Surrogate-model predictions

{"compound": "film of Hf(0001) (P6_3/mmc) on CoF2(101) (P4_2/mnm)", "method": "ML-r²SCAN+rVV10", "remark": "this method failed a lab check: work of separation", "work per unit area to separate the interface into two free surfaces [J/m2]": 3.09}
{"compound": "Cu3Au(111) on a Pd2Si(11−21) substrate", "method": "ML-r²SCAN+rVV10", "remark": "this method has passed no lab check, and failed one on pairs that react", "reversible work per unit area to separate the interface into two free surfaces [J/m2]": 2.81}
{"compound": "Fd-3m YNi2(100) on Aea2 Si2CN4(100)", "method": "ML-r²SCAN+rVV10", "remark": "this method failed a lab check: work of separation", "work per unit area to separate the interface into two free surfaces [J/m2]": 2.05}
{"compound": "film of KN3(001) (I4/mcm) on MnO2(100) (P4_2/mnm)", "method": "ML-r²SCAN+rVV10", "work per unit area to separate the interface into two free surfaces [J/m2]": 0.99}
{"compound": "film of RbErS2(10-11) (R-3m) on Ge(100) (Fd-3m)", "method": "ML-r²SCAN+rVV10", "work per unit area to separate the interface into two free surfaces [J/m2]": 0.77}
{"compound": "Pnma CaTiO3(100) on P31c Si3N4(10-10)", "method": "ML-r²SCAN+rVV10", "work per unit area to separate the interface into two free surfaces [J/m2]": 3.45}
{"compound": "film of TaTe2(20-1) (C2/m) on Cs2ZrCl6(111) (Fm-3m)", "method": "ML-r²SCAN+rVV10", "remark": "this method failed a lab check: work of separation", "work per unit area to separate the interface into two free surfaces [J/m2]": 0.26}
{"compound": "film of ZrRu(100) (Pm-3m) on HfB12(100) (Fm-3m)", "method": "ML-r²SCAN+rVV10", "work per unit area to separate the interface into two free surfaces [J/m2]": 5.33}
{"compound": "Pnma PtSi(100) on Im-3m Ta(110)", "method": "ML-r²SCAN+rVV10", "work per unit area to separate the interface into two free surfaces [J/m2]": 4.22}
{"compound": "film of YPd3(110) (Pm-3m) on BiInO3(010) (Pna2_1)", "method": "ML-r²SCAN+rVV10", "remark": "this method failed a lab check: work of separation", "work per unit area to separate the interface into two free surfaces [J/m2]": 2.52}
{"compound": "Fd-3m LuRh2(110) on P63mc AlN(11-20)", "method": "ML-r²SCAN+rVV10", "remark": "this method failed a lab check: work of separation", "work per unit area to separate the interface into two free surfaces [J/m2]": 2.45}
{"compound": "film of TiGa3(001) (I4/mmm) on SrCO3(101) (Pnma)", "method": "ML-r²SCAN+rVV10", "remark": "this method failed a lab check: work of separation", "work per unit area to separate the interface into two free surfaces [J/m2]": 0.68}